ML estimates for known or invented materials (not calculations)

formula  symmetry  functional  lowest plasmon energy ħω_pl [eV]
CaNb$_{2}$Ga$_{9}$  R-3m  ML-r²SCAN  14.9
V$_{2}$Ru$_{3}$Mo$_{4}$  P-3m1  ML-r²SCAN  10.5
Hf$_{7}$ZrFeSi$_{16}$Ni$_{7}$  P4$_{2}$/nnm  ML-r²SCAN  19.7
RuIr3GaGe3  R3  ML-r2SCAN+rVV10  21.4
Sr$_{6}$CuAu  P-31c  ML-r²SCAN  5.4
Ti8FeZn3  P4/mmm  ML-r²SCAN  16.2
Sc3Rh2Au  P4/mmm  ML-r²SCAN  11.4
GaFe$_{3}$Si$_{2}$Ru$_{4}$  C2  ML-r²SCAN  21.8
La$_{2}$Pd$_{2}$GeP  P-6m2  ML-r²SCAN  13.1
Sc5Ga2O2  Imma  ML-r²SCAN  12.7
Mg2Zr2Pt3  R3m  ML-r²SCAN  13.4
K$_{5}$Ba$_{7}$Ga$_{5}$  Cm  ML-r²SCAN  7.7
CaLa$_{3}$Ti$_{2}$Si$_{6}$Pt$_{8}$  P-4m2  ML-r²SCAN  15.2
Sc$_{2}$Ag$_{17}$  R-3m  ML-r²SCAN  7.2
Ca$_{2}$ScPd$_{4}$Ge$_{3}$  P-4m2  ML-r²SCAN  13.4
La$_{3}$Mg$_{4}$Ge$_{2}$  C2/m  ML-r²SCAN  12.1